| Compound | Theory | Conduction band offset Ec(film) − Ec(substrate) [eV] |
|---|---|---|
| InF₃(01-12) [R-3c] on top of GeTe(100) [Pnma] | ML-r2SCAN+rVV10 with HSE06 band edges | -0.20 |
| MgPdF₆(01-12) [R-3] on top of Ca₂PI(0001) [R-3m] | ML-r2SCAN+rVV10 with HSE06 band edges | -1.60 |
| SrBi₂Ta₂O₉(100) [Cmc2₁] on top of SnNb₂O₆(100) [C2/c] | ML-r2SCAN+rVV10 with HSE06 band edges | -0.81 |
| MgGeN₂(010) [Pna2₁] on top of GeTe(11-20) [R3m] | ML-r2SCAN+rVV10 with HSE06 band edges | 1.04 |
| LiI(100) [Fm-3m] on top of Si₂N₂O(110) [Cmc2₁] | ML-r2SCAN+rVV10 with HSE06 band edges | -0.49 |
| SrZrN₂(10-14) [R-3m] on top of HfS₃(001) [P2₁/m] | ML-r2SCAN+rVV10 with HSE06 band edges | 0.50 |
| ZrO₂(110) [Fm-3m] on top of BaTe(100) [Fm-3m] | ML-r2SCAN+rVV10 with HSE06 band edges | 0.41 |
| CaO(100) [Fm-3m] on top of HfSiO₄(101) [I4₁/amd], fit 2 | ML-r2SCAN+rVV10 with HSE06 band edges | -1.13 |
| PbTe(110) [Fm-3m] on top of InSe(0001) [P-6m2] | ML-r2SCAN+rVV10 with HSE06 band edges | 0.21 |
| SiC(110) [F-43m] on top of ZnTe(110) [F-43m] | ML-r2SCAN+rVV10 with HSE06 band edges | -0.64 |
| Pnma CaSnO3(100) on Fm-3m Mg2Si(110) | ML-r2SCAN+rVV10 with HSE06 band edges | -0.13 |
| InN(0001)A [P6₃mc] on top of CdSe(110) [F-43m] | ML-r2SCAN+rVV10 with HSE06 band edges | -0.78 |
| SrY₂O₄(001) [Pnma] on top of ScNbO₄(110) [P2/c] | ML-r2SCAN+rVV10 with HSE06 band edges | 0.87 |
| P63/mmc BN(0001) on F-43m GaAs(100) | ML-r2SCAN+rVV10 with HSE06 band edges | 1.73 |
| LiAlSi(110) [F-43m] on top of CuBSe₂(101) [I-42d] | ML-r2SCAN+rVV10 with HSE06 band edges | -1.20 |
| AlP(100) [F-43m] on top of Ag₂O₃(010) [Fdd2] | ML-r2SCAN+rVV10 with HSE06 band edges | 1.11 |
| R-3 La4Ti3O12(01-12) on F-43m ScPtSb(100) | ML-r2SCAN+rVV10 with HSE06 band edges | -0.13 |
| Pnma CuSbS2(100) on R-3m Sb2Te3(0001) | ML-r2SCAN+rVV10 with HSE06 band edges | 1.04 |
| I4/mmm La2O2Te(101) on Fm-3m YN(100) | ML-r2SCAN+rVV10 with HSE06 band edges | 1.47 |
| BaSiO₃(001) [P2₁2₁2₁] on top of SrAl₄O₇(110) [C2/c], fit 2 | ML-r2SCAN+rVV10 with HSE06 band edges | 0.51 |
| SrAgP(10-12) [P6₃/mmc] on top of AlGaAs₂(100) [P-4m2] [zincblende (110)] | ML-r2SCAN+rVV10 with HSE06 band edges | -0.12 |
| BaMg₂Sb₂(10-11) [P-3m1] on top of InSe(0001) [R3m] | ML-r2SCAN+rVV10 with HSE06 band edges | 1.48 |
| RbCl(100) [Fm-3m] on top of CdTe(111)A [F-43m], fit 3 | ML-r2SCAN+rVV10 with HSE06 band edges | 2.03 |
| KCl(100) [Fm-3m] on top of RbCaF₃(100) [Pm-3m] | ML-r2SCAN+rVV10 with HSE06 band edges | -0.24 |
| Pm-3m SrTiO3(110) on Imma Ca3GeO(110) | ML-r2SCAN+rVV10 with HSE06 band edges | -0.80 |
| Ba₂NF(01-12) [R-3m] on top of BaPdS₂(110) [Cmcm], fit 2 | ML-r2SCAN+rVV10 with HSE06 band edges | 1.15 |
| I-42m Cu2ZnSiTe4(001) on Fm-3m LaN(100) | ML-r2SCAN+rVV10 with HSE06 band edges | 0.54 |
| Sr₃As₄(010) [Fdd2] on top of InSiTe₃(0001) [P-31m] | ML-r2SCAN+rVV10 with HSE06 band edges | 0.67 |
| Sr₃P₂O₈(0001) [R-3m] on top of SrMg₂As₂(10-11) [P-3m1] | ML-r2SCAN+rVV10 with HSE06 band edges | 2.05 |
| TlAgTe(101) [Pnma] on top of Ag₂GeS₃(100) [Cmc2₁] | ML-r2SCAN+rVV10 with HSE06 band edges | 0.29 |
| SrF₂(110) [Fm-3m] on top of MgO(100) [Fm-3m] | ML-r2SCAN+rVV10 with HSE06 band edges | -0.97 |
| F-43m AlP(110) on Pm-3m PbTiO3(110) | ML-r2SCAN+rVV10 with HSE06 band edges | 1.41 |